Values estimated by a neural network for materials that may not exist (not first-principles results):

Y3Pt5Cu2 [P4/mbm] | ML-r²SCAN | λ_dip (reflectance): 502 nm
YCsTe2 [Cm] | ML-r²SCAN | m_dh*: 0.90 m₀
Ag7BiTe6 [R3] | ML-r²SCAN | SOC-corrected cohesive energy: 2.50 eV atom⁻¹
Ti10C9Bi [P3m1] | ML-r²SCAN | Young's modulus: 314 GPa
SnO(SO4) [C2/c] | ML-r²SCAN | vibrational free energy F_vib at T = 1000 K: -169 meV/atom
La2ZnIn3 [Pmm2] | ML-r²SCAN | ε_2 at 5 eV excluding the intraband (Drude) term: 8.03
LiRbReCl6 [P-31c] | ML-r2SCAN+rVV10 | E(VB) − E(VB−1) in the spin channel of the valence-band maximum: 0.000 eV
NdCrHf4 [Pbam] | ML-r²SCAN (remark: 4f moments left out) | Weiss temperature: -378 K
Mg4Pt3Au [R-3m] | ML-r²SCAN | optical reflectivity R at 450 nm: 69.6 %
RbZn2(BS3)Cl2 [R32] | ML-r²SCAN | effective g_33 along the optimum direction: 58 mV m/N
SrMn4P2Pd4Pt3 [I-4m2] | ML-r²SCAN | magnon bandwidth W: 70 meV
Cs2KScN2 [I41/amd] | ML-HSE | bandgap calculated with spin–orbit coupling (SOC): 1.78 eV
In (110) (I4/mmm)/TaB (111) (Cmcm) stack | ML-r2SCAN+rVV10 | contact potential: -0.29 eV
Ba2ScNbSe6 [R3] | ML-r²SCAN | vibrational free energy F_vib at T = 1000 K: -487 meV/atom
Na2CuO2 [Immm], at 300 K | ML-r²SCAN | median free path ℓ of the phonons that carry heat: 20.6 nm
Fr3Cs9Sr8H28 [I4/mmm] | ML-r2SCAN, of the electrons alone, at long wavelengths | index of refraction (n): 1.77